# Predictions of a model fitted to DFT for possibly hypothetical materials (not first-principles results)

SrTiO3 (110) (Pm-3m)/FeSi2 (110) (Cmce)
functional: ML-r²SCAN+rVV10
remark: this method failed a lab check
work of interfacial separation: 1.7 J/m2

titanite (CaTiSiO5) [C2/c], (010) face, from the bulk band edges
functional: ML-HSE06
IP: 8.5 eV

Rb3YbV2Ge9O20 [P1]
functional: ML-r²SCAN
average electron effective mass: 31 mₑ

a-Si0.092B0.077N0.831:H (35 at.% H, ρ = 2.367 g/cm³)
functional: ML-r²SCAN
remark: a learned potential made the glass
static relative permittivity: 6.3

film of a-La0.7Er0.3O1.5 on GaN
functional: ML-r²SCAN with hybrid band edges
remark: a learned potential made the glass; this method failed a lab check; 4f levels left out
electron tunneling barrier: 1.6 eV

YRh deposited on Ga2AsP (001)
functional: ML-r²SCAN
interface energy: -0.4 J/m2

Co (110) (Fm-3m)/ZrMo2O8 (11-1) (C2/c) stack
functional: ML-r²SCAN+rVV10 with HSE06 band edges
remark: this method failed a lab check
n-type SBH: 0.5 eV

amorphous germanium-antimony-tellurium-selenium (12 at.% Ge, 11 at.% Sb, 51 at.% Te and 26 at.% Se)
functional: ML-r²SCAN+rVV10
remark: a learned potential made the glass
formation energy: 0.0 eV/atom

Ca5Sc6O8Cl12 [Immm]
functional: ML-r²SCAN
κL (avg., isotopically pure, 300 K, r2SCAN-BTE): 1.8 W/mK

Hf2PbSb3 [P-4m2]
functional: ML-r²SCAN, quasi-harmonic to first order
mean linear thermal expansion coefficient at 300 K from r2SCAN: 12 ppm/K

amorphous Y-doped TiO2 (20 cation % Y)
functional: ML-r²SCAN+rVV10
remark: a learned potential made the glass
Young's modulus E: 124 GPa

Os2Re2H3 [Pbam]
functional: ML-r²SCAN
G-modulus: 193 GPa